- SrCoIn4Ga (P4/mmm): ML-r²SCAN rigidity modulus 35.0 GPa
- cubic SrTiO3(100)/cubic MgS(100): ML-r²SCAN+rVV10 with HSE06 band edges valence band offset Ev(film) − Ev(substrate) -1.81 eV
- tetragonal PdHg(110)/ferroelectric orthorhombic ZrO2(110) Schottky contact, fit 2: ML-r²SCAN+rVV10 with HSE06 band edges (remark: this method failed a lab check) n-type Schottky barrier 2.29 eV
- In0.125Al0.25Ga0.625As0.5625Sb0.4375/In0.5625Al0.4375As heterojunction, pseudomorphic on In0.25Al0.75Sb(001): ML-HSE06 + SOC (remark: this method failed a lab check) conduction band offset Ec(second layer) − Ec(first layer) -0.02 eV
- melt-quenched amorphous Al0.48Ti0.33Si0.19O1.76: ML-r²SCAN+rVV10 (remark: a learned potential made the glass) density 3.22 g/cm³
- TiCu2Pd3 (Cmmm): ML-r²SCAN compression modulus 180 GPa
- (100)-oriented Rb2CaBr4 surface (I4/mmm): ML-r²SCAN surface energy γ 0.16 J m-2
- Sr2FeNbO6 (Fm-3m): ML-r²SCAN+U (remark: without LO-TO splitting) top zone-centre optical mode 847 cm^-1
- (011)-oriented CaAl2S4 surface (Cccm): ML-r²SCAN+rVV10 ionization energy 6.96 eV
- lanthanum in rhodium at 550 K: ML-r²SCAN Gibbs energy of GB segregation -1.81 eV
- bismuth in ruthenium at 550 K: ML-r²SCAN Gibbs energy of GB segregation -1.06 eV
- amorphous Ga41Te59: an ML model of a learned potential density 5.07 g/cm³